Rough figures, taken from calculations and perturbed at random.

Applied to the Va_O–Va_O center in α-alumina (R-3c), approximate HSE06 hybrid DFT gives the transition level above valence band (-1/-2) as about 7.7 eV.
Density functional theory with approximate r2SCAN meta-GGA puts the transition level above valence band (-1/-2) for the C_Al–Mg_Al center in α-alumina (R-3c) at 4.6 eV.
The value we adopt for the approximate r2SCAN meta-GGA transition level above valence band (+2/0) of the Si_Zr–Va_O center in m-zirconia is 3.47 eV.
The value we adopt for the approximate r2SCAN meta-GGA transition level above valence band (-3/-4) of the Mg_Al–Va_Al center in alpha-alumina (R-3c) (remark: Mg_Al–v_Al(-4) may not be converged; Mg_Al–v_Al can rearrange into a lower defect) is about 1.78 eV.
Applied to the In_Sn–N_O center in alpha-tin monoxide (P4/nmm), approximate HSE06 hybrid DFT gives the transition level above valence band (-1/-2) as about 0.27 eV.
Based on approximate PBE0, the transition level above valence band (-1/-2) for C_O in alpha-quartz silica (P3221) is estimated at 5.89 eV.
Based on approximate r2SCAN meta-GGA, the transition level above valence band (0/-1) for the Si_Zr–F_i center in baddeleyite (zirconia) (remark: the host may rearrange around Si_Zr–F_i(0); Si_Zr–F_i can rearrange into a lower defect) is estimated at 0.87 eV.
As for La on Zr's site next to a vacancy of O in monoclinic ZrO2 (P21/c), the transition level above valence band (+1/0) with approximate r2SCAN meta-GGA comes out at 3.3 eV.
The approximate HSE06 hybrid DFT value of the transition level above valence band (+1/0) for Mg_Hf in monoclinic hafnium oxide (remark: the host may rearrange around Mg_Hf(+1)) is about 0.63 eV.
Density functional theory with approximate r2SCAN meta-GGA puts the transition level above valence band (+1/0) for the Sn_Ga–Va_N center in GaN (gallium nitride) at about 2.07 eV.
The value we adopt for the approximate HSE06 hybrid DFT transition level above valence band (+3/+2) of the Al_Si–S_O center in quartz (silica) (P3221) (remark: Al_Si–S_O(+3) may not be converged) is about 0.1 eV.
The transition level above valence band (-1/-4) obtained with approximate HSE06 hybrid DFT for the Hf_Zr–Va_Zr center in monoclinic zirconia (remark: the host may rearrange around Hf_Zr–v_Zr(-1); Hf_Zr–v_Zr can rearrange into a lower defect) is 1.60 eV.
If approximate HSE06 hybrid DFT is used for the N_B–H_i center in h-boron nitride (P63/mmc) (remark: the host may rearrange around N_B–H_i(-1)), the resulting transition level above valence band (-1/-2) is about 5.23 eV.
